Rough figures, taken from calculations and perturbed at random.

Approximate dielectric-dependent hybrid + spin-orbit coupling barrier height for holes going from AgTaO$_{3}$ to CaHfO$_{3}$ for AgTaO3/CaHfO3 on SrTiO3(001): about 1.02 eV.
Modelling Ba0.5Sr0.5HfO3/La0.5Bi0.5ScO3 on Ba0.5Sr0.5HfO3(001) with approximate dielectric-dependent hybrid + spin-orbit coupling, one finds that the barrier height for holes going from Ba$_{0.5}$Sr$_{0.5}$HfO$_{3}$ to La$_{0.5}$Bi$_{0.5}$ScO$_{3}$ is about -1.32 eV.
The short answer is that the approximate dielectric-dependent hybrid + spin-orbit coupling barrier height for holes going from BiSc$_{0.5}$In$_{0.5}$O$_{3}$ to Ca$_{0.5}$Pb$_{0.5}$Hf$_{0.75}$Ti$_{0.25}$O$_{3}$ for BiSc0.5In0.5O3/Ca0.5Pb0.5Hf0.75Ti0.25O3 on BiSc0.5In0.5O3(001) is about -0.4 eV.
The value we adopt for the approximate HSE06 + spin-orbit coupling barrier height for holes going from Al$_{0.5}$Ga$_{0.5}$As$_{0.8125}$Sb$_{0.1875}$ to GaAs of the junction between Al$_{0.5}$Ga$_{0.5}$As$_{0.8125}$Sb$_{0.1875}$ and gallium arsenide, coherently strained to (001)-oriented GaAs is -0.12 eV.
For the junction between In$_{0.625}$Ga$_{0.375}$As$_{0.4375}$P$_{0.5625}$ and In$_{0.6875}$Al$_{0.0625}$Ga$_{0.25}$P, coherently strained to (001)-oriented InP, the barrier height for holes going from In$_{0.625}$Ga$_{0.375}$As$_{0.4375}$P$_{0.5625}$ to In$_{0.6875}$Al$_{0.0625}$Ga$_{0.25}$P expected from approximate HSE06 + spin-orbit coupling is about 0.02 eV.
With approximate HSE06 + spin-orbit coupling, the barrier height for holes going from GaAs to In$_{0.4375}$Al$_{0.0625}$Ga$_{0.5}$P for GaAs/In0.4375Al0.0625Ga0.5P on GaAs(001) is 0.60 eV.
Approximate dielectric-dependent hybrid + spin-orbit coupling predicts the barrier height for holes going from LaGaO$_{3}$ to NaNbO$_{3}$ for the junction between lanthanum gallate and sodium niobate, coherently strained to (001)-oriented LaGaO$_{3}$ to be about 0.05 eV.
Entry for the junction between InAsP (P content 75%) and InGaAs (In content 37.5%), coherently strained to (001)-oriented InP: approximate HSE06 + spin-orbit coupling barrier height for holes going from InAs$_{0.25}$P$_{0.75}$ to In$_{0.375}$Ga$_{0.625}$As = about -0.23 eV.
For the junction between β-(Al$_{0.25}$Ga$_{0.75}$)$_{2}$O$_{3}$ and β-AlGaO$_{3}$, coherently strained to ($\bar{2}$01)-oriented β-Al$_{0.5}$Ga$_{1.5}$O$_{3}$ (remark: this method failed a lab check: barrier for holes), the approximate dielectric-dependent hybrid + spin-orbit coupling barrier height for holes going from β-Al$_{0.5}$Ga$_{1.5}$O$_{3}$ to β-AlGaO$_{3}$ is about 0.5 eV.
Property: barrier height for holes going from Al$_{0.1875}$Ga$_{0.8125}$As$_{0.4375}$P$_{0.5625}$ to GaAs; system: Al0.1875Ga0.8125As0.4375P0.5625/GaAs on GaAs(001); approximate HSE06 + spin-orbit coupling value: -0.28 eV.
